ML estimates for possibly hypothetical materials

Calculations on AuCo2Sc5 [I4/mcm] with ML-DFT (r2SCAN) yield an intensity reflection coefficient at 633 nm of 56.7 %. With ML-DFT (r2SCAN), we obtain for In3ZnMg4Ba2 [P-4m2] an intensity reflection coefficient at 633 nm of 49.5 %. Calculations on Pd14CrSc [P4/mmm] with ML-DFT (r2SCAN) yield an intensity reflection coefficient at 633 nm of 66.3 %. With ML-DFT (r2SCAN), we obtain for Au2Mn2La3Si4 [Immm] an intensity reflection coefficient at 633 nm of 47.4 %. With ML-DFT (r2SCAN), we obtain for Ca2Ni4Sn3Ge [P-4m2] an intensity reflection coefficient at 633 nm of 60.6 %. With ML-DFT (r2SCAN), we obtain for TiNbSnSb [P-6m2] an intensity reflection coefficient at 633 nm of 48.5 %. With ML-DFT (r2SCAN), we obtain for Ag5AuMg6 [Cmmm] an intensity reflection coefficient at 633 nm of 76.2 %. Calculations on P4Ca3Ni2 [C2/m] with ML-DFT (r2SCAN) yield an intensity reflection coefficient at 633 nm of 36.8 %.